amorphous 29.9Al2O3·59.7TiO2·10.4SiO2 / ML-hybrid DFT (HSE06) (remark: a learned potential made the glass) / predicted bandgap with tail states 4.20 eV
CaSr9O6F8 in Imma, at a temperature of 300 K / ML-r2SCAN+U / lattice thermal conductivity κ_pure of isotopically pure material 4.1 W m⁻¹ K⁻¹
Mn3Cu2O8 in C2/m / ML-hybrid DFT (HSE06) / predicted bandgap 2.56 eV
Cu2ZnF8 in P21/c / ML-DFT (r2SCAN) / r2SCAN-BTE orientationally averaged lattice thermal conductivity at room temperature in the isotopically pure limit 1.74 W m⁻¹ K⁻¹